Approximate values from a learned model.

Crystal & Space group & Functional & Predicted VBM–CBM gap [eV] \\
\hline
monoclinic CdMgSrP$_2$ & No. 8 & ML-DD-r²SCANH with spin-orbit coupling & 2.05 \\
tetragonal PbCaGeCl$_6$ & No. 102 & ML-HSE06 hybrid DFT & 4.03 \\
orthorhombic TaUCsO$_6$ & No. 74 & ML-HSE06 hybrid DFT & 3.64 \\
monoclinic CaPO$_4$ & No. 15 & ML-HSE06 hybrid DFT & 2.90 \\